Values estimated by a neural network for possibly hypothetical materials (not first-principles results).

ML-r2SCAN+rVV10 gives I4/m Ti5Se4(110) on I4/mmm KAgO(110) (remark: this method failed a lab check) a work of separation of 0.9 J/m^2.
ML-r2SCAN+rVV10 gives TiAl3(101) [I4/mmm] with a MoO2(010) [P2_1/c] overlayer, fit 4 (remark: this method failed a lab check) a work of separation of 3.1 J/m^2.